crystal  functional  remark  unrelaxed work of separation [J m⁻²]
largely disordered LaW on amorphous ZrO2 with 7 O/nm² between them  ML-r2SCAN  a learned potential made the glass  3.7
PtRh gate on a-SiO2  ML-r2SCAN  a learned potential made the glass  0.5
V3Cr gate on a-Al2O3, with 2 interfacial O atoms per nm²  ML-r2SCAN  a learned potential made the glass  2.7
V3Ru gate on a-HfO2  ML-r2SCAN  a learned potential made the glass  3.2
crystalline TaZr gate on a-HfO2, with 4.5 interfacial O atoms per nm²  ML-r2SCAN  a learned potential made the glass  3.3
crystalline W3HfC4 gate on a-Al2O3  ML-r2SCAN  a learned potential made the glass  1.4
Ca3Co on amorphous SiO2  ML-r2SCAN  a learned potential made the glass  2.7
Mo3Al gate on a-HfO2  ML-r2SCAN  a learned potential made the glass  2.3
crystalline Zr3FeN4 gate on a-HfO2  ML-r2SCAN  a learned potential made the glass  2.3
Hf3Zn on amorphous HfO2  ML-r2SCAN  a learned potential made the glass  3.5
crystalline CuNi gate on a-HfO2  ML-r2SCAN  a learned potential made the glass  1.2
Au3Ba gate on a-Al2O3  ML-r2SCAN  a learned potential made the glass  1.2
Pt3W gate on a-ZrO2  ML-r2SCAN  a learned potential made the glass  1.9
crystalline HfN on amorphous HfO2  ML-r2SCAN  a learned potential made the glass  2.8
CaGa gate on a-ZrO2, with 4.5 interfacial O atoms per nm²  ML-r2SCAN  a learned potential made the glass  3.3
NbSn on amorphous HfSiO4 with 2 O/nm² between them  ML-r2SCAN  a learned potential made the glass  0.8
crystalline Ru3Rh gate on a-ZrO2, with 4.5 interfacial O atoms per nm²  ML-r2SCAN  a learned potential made the glass  1.8
crystalline Ag3Ni on amorphous HfSiO4 with 4.5 O/nm² between them  ML-r2SCAN  a learned potential made the glass  1.7
OsRh gate on a-Al2O3  ML-r2SCAN  a learned potential made the glass  1.5
YCo gate on a-Al2O3, with 4.5 interfacial O atoms per nm²  ML-r2SCAN  a learned potential made the glass  2.9
largely disordered Mg gate on a-Al2O3  ML-r2SCAN  a learned potential made the glass  1.9
Lu3Si gate on a-ZrO2  ML-r2SCAN  a learned potential made the glass  4.5
Mn gate on a-HfSiO4  ML-r2SCAN  a learned potential made the glass  1.6
CaIn gate on a-SiO2  ML-r2SCAN  a learned potential made the glass  2.0
Re3Ta gate on a-HfO2  ML-r2SCAN  a learned potential made the glass  3.2
AgV on amorphous ZrO2  ML-r2SCAN  a learned potential made the glass  1.1
Be3Co on amorphous HfSiO4  ML-r2SCAN  a learned potential made the glass  2.3
crystalline MoTiC2 gate on a-ZrO2  ML-r2SCAN  a learned potential made the glass  1.5
crystalline Al3W on amorphous Al2O3 with 7 O/nm² between them  ML-r2SCAN  a learned potential made the glass  2.1
crystalline TaAlN2 gate on a-SiO2  ML-r2SCAN  a learned potential made the glass  1.6
V3Ta gate on a-Al2O3, with 7 interfacial O atoms per nm²  ML-r2SCAN  a learned potential made the glass  2.0
W3Tl gate on a-HfO2  ML-r2SCAN  a learned potential made the glass  0.8